Machine-learning estimates, not calculations

Task: estimate the ML-r2SCAN+rVV10 result for Imma BaAg2(011) on Im-3m Na(110).
Answer: W$_{sep}$ 0.59 J/m^2

Q: What does ML-r2SCAN+rVV10 give for Imm2 Cu2GeTe3(101) on P-6m2 GaSe(0001) (remark: this method failed a lab check: work of separation)?
A: The W$_{sep}$ is 0.28 J/m^2.

Task: estimate the ML-r2SCAN+rVV10 result for P6/mmm ScB2(10-11) on P6322 BaAl2O4(0001) (remark: this method failed a lab check: work of separation).
Answer: W$_{sep}$ 2.1 J/m^2

Q: What does ML-r2SCAN+rVV10 give for R-3m Pt$_{3}$Te$_{4}$ (0001) on Fd-3m HfMo$_{2}$ (111)?
A: The W$_{sep}$ is 2.52 J/m^2.

Q: What does ML-r2SCAN+rVV10 give for Pm-3m TmAu (111) on P6$_{3}$/mmc Tb (0001)?
A: The W$_{sep}$ is 2.57 J/m^2.

Q: What does ML-r2SCAN+rVV10 give for Fm-3m ThO$_{2}$ (111) on Fm-3m LiF (100)?
A: The W$_{sep}$ is 0.47 J/m^2.

Q: What does ML-r2SCAN+rVV10 give for Fddd TiSi2(010) on P63/mmc Lu(10-10)?
A: The W$_{sep}$ is 3.22 J/m^2.

Task: estimate the ML-r2SCAN+rVV10 result for P6/mmm HfB$_{2}$ (11-20) on C2/c Ta$_{2}$O$_{5}$ (100) (remark: this method failed a lab check: work of separation).
Answer: W$_{sep}$ 2.06 J/m^2

Task: estimate the ML-r2SCAN+rVV10 result for Fm-3m Ar (100) on R-3m RbLaO$_{2}$ (10-14).
Answer: W$_{sep}$ 0.12 J/m^2

Task: estimate the ML-r2SCAN+rVV10 result for Fm-3m BaTe(100) on Cmc21 Rb2Se3(010).
Answer: W$_{sep}$ 0.28 J/m^2

Task: estimate the ML-r2SCAN+rVV10 result for P2$_{1}$3 CoSi (110) on F-43m NbRuSb (110) (remark: this method failed a lab check: work of separation).
Answer: W$_{sep}$ 3.66 J/m^2

Q: What does ML-r2SCAN+rVV10 give for Na(110) on TaN-ended Ta2N(10−11) (ε-Fe2N structure) (remark: this method has passed no lab check, and failed one on pairs that react)?
A: The W$_{sep}$ is 1.17 J/m^2.